Neither calculated nor measured, every value below is a machine-learned model's estimate of what the named method would find. Some random noise has been added.

Note on the Au(001)/In2O3(110) (bixbyite structure) interface with Mg impurities at 1.1e15 cm⁻² (remark: this method failed a lab check: a work of adhesion's change between two substrates): relaxed work of separation (impurity left on the energetically preferred surface) with ML-estimated r2SCAN+rVV10 is 2.37 J/m².
ML-estimated r2SCAN+rVV10 predicts the work of separation (relaxed, with the impurity staying on whichever surface gives the lower energy) for the interface between Cu(111) and Ti-ended Ti2SC(0001) (211 MAX structure) containing 2/3 ML of Cl (remark: this method has passed no lab check, and failed one on pairs that react) to be 0.8 J/m2.
Our ML-estimated r2SCAN estimate of the relaxed work of separation (cost per unit area of detaching the film, with the impurity on the more favourable face) for a film of Ru(0001) on B-ended VB2(0001) (aluminium diboride structure) with 1.9 atoms/nm² of H at the interface (remark: not checked against measurements) is 3.5 J/m².
For Ag(001) on HfO2(210) (polar orthorhombic hafnia structure) with Si impurities at 7.9e14 cm⁻² between them (remark: this method failed a lab check: a work of adhesion's change between two substrates), the work of separation (relaxed, with the impurity staying on whichever surface gives the lower energy) expected from ML-estimated r2SCAN+rVV10 is 1.0 J/m².
Property: work of separation (relaxed, with the impurity staying on whichever surface gives the lower energy); system: the Pd(111)/Hf-ended orthorhombic perovskite-type SrHfO3(101) interface with O at a coverage of 0.57 ML (remark: not checked against measurements); ML-estimated r2SCAN value: 0.8 J/m2.
When the Ag(111)/W2C(111) (ζ-Fe2N structure) stack with S at 8.2 atoms per nm² between the layers (remark: this method has passed no lab check, and failed one on pairs that react) is treated with ML-estimated r2SCAN+rVV10, the work of separation after relaxation is 0.9 J/m2.
Question: For the Ag(001)/rutile-type SnO2(110) stack with S at a dose of 3.5e14 cm^-2 between the layers (remark: this method failed a lab check: a work of adhesion's change between two substrates), what is the relaxed interfacial work of separation in ML-estimated r2SCAN+rVV10? Answer: about 1.2 J/m2.
Turning to a film of Au(111) on MoN-ended δ-MoN-type MoN(11-20) with a sheet density of 8.1e14 O atoms per cm² at the interface (remark: not checked against measurements), the ML-estimated r2SCAN relaxed film-substrate work of separation amounts to about 0.0 J/m2.
The ML-estimated r2SCAN+rVV10 value of the relaxed work of separation for NiAl(110) bonded to B-ended aluminium diboride-type ZrB2(0001) with B impurities at 5.8e14 cm⁻² in between (remark: this method has passed no lab check, and failed one on pairs that react) is 2.7 J/m².
In ML-estimated r2SCAN+rVV10, the film-substrate work of separation (including relaxation, with the impurity remaining on the surface where it is more stable) associated with Au(001) deposited over Cl at a coverage of 0.88 ML on Ga2O3(010) (β-gallia structure) (remark: this method failed a lab check: a work of adhesion's change between two substrates) is 0.8 J/m².
Checked the ML-estimated r2SCAN+rVV10 relaxed separation energy per unit area for Cr(110)/N-ended Ti3AlN(001) (antiperovskite structure) with B at a dose of 4.0e14 cm^-2 between film and substrate (remark: this method has passed no lab check, and failed one on pairs that react) and got 3.6 J/m².
Within ML-estimated r2SCAN+rVV10, the relaxed film-substrate work of separation for the Ir(111)/TiN(110) (rock salt structure) interface with an amount of Zr equivalent to 0.15 ML (remark: this method has passed no lab check, and failed one on pairs that react) comes to about 3.2 J/m².
Modelling the Ti(0001)/rock salt-type ScN(001) boundary decorated with O at a coverage of 1.30 ML (remark: this method failed its lab check) with ML-estimated r2SCAN+rVV10, one finds that the work of separation after relaxation is 2.1 J/m2.
For the Ru(0001)/matlockite-type BiOCl(001) stack with S at a dose of 1.1e15 cm^-2 between the layers (remark: not checked against measurements), we find the ML-estimated r2SCAN relaxed work of adhesion to be about 0.2 J/m2.
The ML-estimated r2SCAN+rVV10 data give the work of separation for Al3Sc(111) bonded to Al-ended 211 MAX-type Ta2AlC(0001) with 5.7 atoms/nm² of H in between (remark: this method has passed no lab check, and failed one on pairs that react) as 2.0 J/m2.
What does ML-estimated r2SCAN give for the work of separation of the interface between Nb(110) and Ta-ended TaN(0001) (tungsten carbide structure) containing Al at an areal density of 3.1 nm^-2 (remark: not checked against measurements)? 3.9 J/m².
For a system consisting of the Bi(0001)/rutile-type SiO2(110) interface with 1.3e15 atoms/cm² of Si (remark: this method failed a lab check: a work of adhesion's change between two substrates), the ML-estimated r2SCAN+rVV10 relaxed interfacial work of separation is 0.7 J/m².
